Rough figures, taken from calculations and perturbed at random.

With approximate hybrid DFT (HSE06), the acceptor ionization energy (0/-) for Sc substituting for Hf adjacent to Mg substituting for Hf in baddeleyite-type HfO2 is 0.8 eV.
Going by approximate DFT (r2SCAN), the E(Ga site, 5th atomic layer of GaN) − E(main interface site) for B in place of Al or Ga at the interface of AlN on GaN(0001) (2.85×10¹⁴ per cm²) should be -0.01 eV.
Modelling diffusion of interstitial Sn in zinc-blende CdTe (+2 charge state) with approximate DFT (r2SCAN), one finds that the 3D migration barrier is 0.55 eV.
According to approximate r2SCAN+rVV10 with HSE06 band edges, the valence band lineup (ZrSSe measured from SnS2) for a vertical SnS2/ZrSSe heterostructure of monolayers (remark: this method failed a lab check: barrier for holes) equals about 1.29 eV.
What does approximate DFT (r2SCAN) give for the binding energy of the complex for N_O (q = 0) + N_O (q = +2) → (N_O–N_O) (q = +2) (positive if bound) of N substituting for O adjacent to N substituting for O in indium gallium zinc oxide InGaZnO4 (No. 10, compositionally ordered alloy) (remark: the host may rearrange around N_O(+2))? about 2.50 eV.
Approximate DFT (r2SCAN) | O in an interfacial interstitial site of the GaP/Si(001) heterostructure (areal density 0.84 × 10¹⁴ cm⁻²) | change in ΔEv and ΔEc (GaP − Si) | about 0.00 eV
Checked the approximate hybrid DFT (HSE06) energy barrier for migration along [0 0 1] for diffusion of the Nb_Zr-V_Zr complex in monoclinic ZrO2 (-3 charge state) and got about 3.2 eV.
For reference, the approximate HSE06 with spin–orbit coupling energy of segregation from the bulk for substitutional Se on Si site 2 of plane 2, with 4 Si nearest neighbors, in sample 4 of an amorphous Ni0.50Si0.50 contact to Si is about -1.7 eV.
The E(In site, bulk In0.5Ga0.5P) − E(main interface site) obtained with approximate DFT (r2SCAN) for a substitutional Be impurity (Ga or In site) at the In0.5Ga0.5P/GaAs(001) interface (areal density 1.56 × 10¹⁴ cm⁻²) is 0.20 eV.
Evaluating the highest saddle-point energy for solute jumps for F migration by the vacancy mechanism in SnO (P4/nmm, tetragonal, on O's site, paired with a vacancy of O, charge +1) with approximate DFT (r2SCAN) gives about 2.0 eV.
The entry for C on O's site next to Mg on Si's site in alpha-quartz SiO2 (P3221) records the approximate PBE0 binding energy of the complex for C_O (q = 0) + Mg_Si (q = -2) → (C_O–Mg_Si) (q = -2) (positive if bound) as -0.4 eV.
For F as an interstitial at the interface of In0.5Al0.5As on InP(001) (1.43×10¹⁴ per cm²), the segregation energy E_seg from the In0.5Al0.5As interior expected from approximate hybrid DFT (HSE06) is -0.06 eV.
Based on approximate r2SCAN (VASP, relaxed), the energy of segregation from the bulk for S-doped a-Ti0.50Si0.50/Si contact sample 6 (dopant on Si site 4, layer 2, coordination: 2 Ti + 4 Si) is estimated at -1.0 eV.
Within the approximate r2SCAN with HSE06 band edges approximation, the EF − Ev at the interface for the NiGe/N-terminated diamond (111) contact (remark: this method failed its lab check) takes the value about 5.1 eV.
Approximate DFT (r2SCAN) | Bi replacing As at the interface between Al0.5Ga0.5As and the GaAs(001) substrate (areal density 0.78 × 10¹⁴ cm⁻²) | segregation energy E_seg from the GaAs interior | about -0.07 eV
Checked the approximate r2SCAN+rVV10 with HSE06 band edges conduction band lineup (HfNI measured from HgI2) for a vertical HfNI/HgI2 heterostructure of monolayers and got about -0.01 eV.
Q: What is the approximate hybrid DFT (HSE06) metastable (6+/5+) level's depth below the conduction band minimum for C on O's site next to Ti on Al's site in alpha-Al2O3 (R-3c) (remark: C_O–Ti_Al(+5) may not be converged)? A: 8.1 eV.
